# Estimates from a network trained on simulations for materials that may not exist (not simulated directly)

When Ni on As's site in MgAs2 (P43212) is calculated with ML-r2SCAN with HSE06 band edges (remark: further charges may be stable), the (0/-) charge transition level above the VBM is 0.92 eV.

When tetragonal InPdPt2 (P4/mbm, #127) is calculated with ML-r2SCAN meta-GGA, the K_0 is 195 GPa.

We ran ML-r2SCAN+rVV10 on a-Ta0.59Ge0.41Ox (remark: a learned potential made the glass) and found that its density ρ is 6.08 g cm⁻³.

We ran ML-r2SCAN+rVV10 with HSE06 band edges on P63/mmc Re(0001) on Pm-3m ScF3(100) (remark: this method failed a lab check) and found that its φ_Bn is 2.37 eV.

When a SiGe(110) [F-43m]/MoO3(100) [Pnma] heterostructure is calculated with ML-r2SCAN+rVV10 with HSE06 band edges, the valence band offset E_v(SiGe) − E_v(MoO3) is 2.74 eV.

We ran ML-r2SCAN+rVV10 on monoclinic Ge7PH2NO3 (P2/m, #10) and found that its electron band mass is 0.57 m_0.

We ran ML-r2SCAN meta-GGA on Nb3Ti on amorphous HfO2 with 4.5 O/nm² between them (remark: a learned potential made the glass; this method failed a lab check) and found that its effective workfunction Φ_eff is 3.85 eV.

We ran ML-r2SCAN meta-GGA on tetragonal RuAg3Be3La12 (I4/mmm, #139) (remark: without LO-TO splitting) and found that its highest phonon wavenumber at q = 0 (without LO–TO splitting) is 292 cm-1.

We ran ML-r2SCAN meta-GGA on tetragonal GaPt4Mn15 (P4/mmm, #123) and found that its estimated band gap is 0.00 eV.

We ran ML-r2SCAN meta-GGA on MnSe (Fm-3m) and found that its ε(0) is 25.8.

We ran ML-r2SCAN meta-GGA on amorphous Si81Nb11Al8 oxynitride with 44% N (remark: a learned potential made the glass) and found that its DC dielectric constant is 7.6.

We ran ML-PBE0 on monoclinic Bi2TcRbO7 (Pm, #6) (remark: without LO-TO splitting) and found that its highest phonon wavenumber at q = 0 (without LO–TO splitting) is 908 cm-1.

When the junction between β-Al0.25In0.25Ga1.5O3 and β-Al0.75Ga1.25O3, coherently strained to (001)-oriented β-Al1.5Ga0.5O3 is calculated with an ML model of a dielectric-dependent hybrid+SOC (remark: this method failed a lab check), the conduction band offset E_c(β-Al0.75Ga1.25O3) − E_c(β-Al0.25In0.25Ga1.5O3) is 0.79 eV.

We ran ML-r2SCAN meta-GGA on the dilute limit of Sn doping in fcc rhodium and found that its solution enthalpy referenced to the pure solute element is -0.70 eV.

When amorphous Te58Fe19Ge16Ir7 oxide is calculated with ML-r2SCAN+rVV10 (remark: a learned potential made the glass), the formation energy E_f is -1.39 eV atom⁻¹.

When amorphous Zr63La25Mg12 oxide is calculated with ML-r2SCAN+rVV10 (remark: a learned potential made the glass), the formation energy E_f is -3.64 eV atom⁻¹.